# ML estimates for possibly hypothetical materials (not simulated directly)

Crystal; Symmetry; Case; Method; Remark; Result
C6H6FO8PrS; P-1, No. 2; -; ML-r2SCAN+rVV10; -; shear modulus G 15.3 GPa
Cu; Fm-3m, No. 225; dilute Ru impurity; ML-r2SCAN meta-GGA; -; heat of solution with respect to the pure elemental solute 1.06 eV
HfBa3F10; Cmcm, No. 63; manganese at the hafnium position (MnHf); ML-HSE06 hybrid DFT; further charges may be stable; donor level (+/0) above Ev 1.05 eV
TlCr2Fe2CoO8; C2/m; at 300 K; ML-r2SCAN+U; -; phonon thermal conductivity of the isotopically pure crystal 8.1 W m-1 K-1
(0001) In2Ru surface; R-3m, No. 166; -; ML-RPBE; -; Ead of O using RPBE 0.71 eV
In4NiO7; Cc, No. 9; -; ML-r2SCAN meta-GGA; -; effective mass of electrons 0.221 m₀
a-SiO2 with an IrRh metal gate; -; -; ML-r2SCAN meta-GGA; "a learned potential made the glass; this method failed a lab check"; EWF 4.72 eV
NdTh2Pt2Ge4; C2/m; neutral Th vacancy, Th-rich; ML-r2SCAN meta-GGA; -; defect formation enthalpy ΔHf 4.35 eV